Learned estimates of DFT results for possibly hypothetical materials.

Crystal, Symmetry, Method, Remark, Result
Ag2 Mg1 O4 Sn1, C2/m, ML-r²SCAN, -, bulk modulus B_0 123 GPa
CaZrO3, Pnma, ML-HSE06+D3, -, estimated band gap E_g 5.69 eV
Rb1 Se2 Y1, R-3m, ML-r2SCAN+rVV10, -, bulk modulus B_0 41.1 GPa
Se4 Sn3 Sr1, Pm-3m, ML-HSE, -, estimated band gap E_g 0.06 eV
ScCu deposited on CdTe(001), -, ML-r2SCAN with HSE06 band edges, this method failed a lab check, n-type barrier height 0.17 eV
Cs4CaSb2, R-3m, ML-HSE, -, estimated band gap E_g 1.31 eV
film of Pt3Te4(0001) [R-3m] on MgWO4(110) [P2/c], -, ML-r2SCAN+rVV10 with HSE06 band edges, this method failed a lab check, n-type barrier height 0.96 eV
CuZn(110)/1L-PtS2, -, ML-r2SCAN+rVV10 with HSE06 band edges, this method failed a lab check, n-type barrier height 1.01 eV